ML-r²SCAN+U and HSE06 predicts that Zn2FeMoO6 [No. 1] has a static dielectric constant ε_0 of 27. ML-r²SCAN and HSE06 predicts that Ra4MnTiO8 [Cmmm] has a static dielectric constant ε_0 of 27. ML-DFT (r2SCAN) predicts that La3AuSiS7 [No. 173] has a static dielectric constant ε_0 of 16. ML-r²SCAN and r²SCAN+rVV10 predicts that SrY2Zn3HgTe8 [No. 1] has a static dielectric constant ε_0 of 15. ML-r²SCAN+rVV10 and HSE06 gives Rb2CoSe2 [Ibam] a static dielectric constant ε_0 of 7. ML-DFT (r2SCAN) predicts that Ca2HfO4 [No. 61] has a static dielectric constant ε_0 of 18. ML-r²SCAN+U, with HSE06's ε∞ predicts that FeAlF5 [No. 12] has a static dielectric constant ε_0 of 6.3. ML-DFT (r2SCAN) predicts that Sc5Ti4Si6Ag5O30 [P-1] has a static dielectric constant ε_0 of 20. ML-DFT (r2SCAN) predicts that Na3CrO4·6H2O [No. 146] has a static dielectric constant ε_0 of 5.9. ML-DFT (r2SCAN) gives AgPS [No. 62] a static dielectric constant ε_0 of 11. ML-DFT (r2SCAN) gives Li3AlSiO5 [No. 33] a static dielectric constant ε_0 of 5.8. ML-r²SCANh predicts that NaLi3Ta2V6O22 [P-1] has a static dielectric constant ε_0 of 17.